Rough figures, taken from calculations and perturbed at random

| compound | symmetry | case | theory | remark | result |
|---|---|---|---|---|---|
| monoclinic gallia | - | Al_Ga-Zr_Ga pair | approximate HSE06 | - | binding energy (> 0 is attractive) for Al_Ga (q = 0) + Zr_Ga (q = +1) -> (Al_Ga-Zr_Ga) (q = +1) -0.03 eV |
| alpha-quartz SiO2 | P3221 | Zr on Si's site next to a vacancy of Si | approximate HSE06 | Zr_Si–v_Si(-4) can rearrange into a lower defect; Zr_Si–v_Si(-4) has rearranged away from the named sites; Zr_Si–v_Si(-4) may not be converged; Zr_Si–v_Si can rearrange into a lower defect; v_Si(-4) may not be converged | binding energy (> 0 is attractive) for Zr_Si (q = 0) + V_Si (q = -4) -> (Zr_Si-V_Si) (q = -4) 1.46 eV |